Rough figures, taken from calculations and perturbed at random

tetragonal rutile SnO2, nearest-neighbour configuration of the F-on-O substitution and N on the O sublattice by approximate HSE06 (remark: F_O–N_O(+5) may not be converged; the host may rearrange around F_O–N_O(+5); N_O(+4) may not be converged; the host may rearrange around N_O(+4)) => charge-conserving binding energy for F_O(+1) + N_O(+4) → F_O–N_O(+5) -0.91 eV
zinc-blende GaAs, H atom at an interstitial site beside substitutional Sn on the Ga sublattice by approximate HSE06 => neutral complex dissociation energy 0.83 eV
hafnon (HfSiO4), one Y atom in place of a host Hf atom next to an empty O lattice site by approximate HSE06 => binding energy with the Fermi level at mid-gap 0.52 eV
bulk hexagonal BN, O atom occupying a N site next to a V_B vacancy by approximate HSE06 (remark: v_B can rearrange into a lower defect) => binding energy, neutral complex from neutral partners 6.77 eV